* Al4CaS7 (Pmn21): ML-DFT (r2SCAN) CBM effective mass 0.7 mₑ
* UBi2Cs2S6 (C2/m): ML-r2SCAN+rVV10 CBM effective mass 17 mₑ
* H4C6Br2NCl (P21): ML-r2SCAN+rVV10 CBM effective mass 4 mₑ
* VTaMg2O4 (P-6m2): ML-DFT (r2SCAN) CBM effective mass 1.1 mₑ